Output of a DFT surrogate for possibly hypothetical materials

Ag₂HgSiTe₃S (space group No. 8) by ML-r2SCAN and r2SCAN+rVV10 -> static permittivity 15.3
WSi₂N₄ monolayer/TaS₂ interface by ML-r2SCAN+rVV10 -> unrelaxed work of separation 0.33 J/m²
amorphous Ga0.5B0.5O0.6N0.6 on GaN by ML-r2SCAN with hybrid band edges (remark: a learned potential made the glass; this method failed a lab check) -> electron barrier 1.83 eV
TlAgS(001) (space group No. 62), from the bulk band edges by ML-r2SCAN -> ionization energy 4.02 eV